Estimates, from a fitted model

Columns: ML-estimated compression modulus [GPa]; ML-estimated Debye temperature [K]; ML-estimated Young's modulus [GPa]; ML-estimated average volume per atom [Å³/atom]
K2Li0.06Ag0.94P, 22 200 27.2 28.3
TaC0.792Ge0.198, 280 436 360 12.15
Sr0.996Fe0.003Mg0.001CO3, 62 411 76 12.83
FePb2Zr6, 100 261 134 21.7
KFeSi2O6, 70 497 101 13.14
Pt0.5Ni0.5N2, 280 530 353 8.98
H6MnNi2, 100 499 122 6.56
Sr5Bi2ZrAl2O13, 100 376 130 14.67
CuPRu, 170 362 185 12.78
SrTi0.8Nb0.2O3, 160 516 239 12.07
hexagonal GeC0.85Se0.15 (P6_3mc), 130 560 243 13.98
Al2O4Sb, 77 460 120 13.08
Ca2FeH6 (calcium iron hydride), 62 585 115 9.69
ScAsO4 (scandium arsenate), 170 584 196 11.30
AlCs3H6, 14 191 23.4 21.7
cubic AlCoMnRu (F-43m), 190 410 227 12.78
Ni2S4Si, 90 388 104 16.51
Ba5HSb3, 29 170 43.4 37.2
Sb0.9Pb0.1, 39 177 53 30.6
SnSb0.3Mn0.7, 49 246 84 21.2
TeTiZr, 90 287 128 21.1
V0.04Rh0.96, 270 472 365 13.75
orthorhombic BHS2 (Cmc2_1), 22 325 36.3 16.34
Ge2STe, 39 201 39.2 24.0
CuO5Pr2Sr, 120 394 153 14.18
Mo2SnB, 200 387 244 14.36
CaBi2Ga2 (P-3m1), 45 191 57 29.3
KAg3I4, 15 101 14.6 35.0
CsO3 (cesium ozonide), 16 152 16.8 21.4
Ir0.7Pt0.3, 330 363 417 14.40
CuMnO3, 130 469 162 9.87
V6PtTe8, 52 198 67 22.3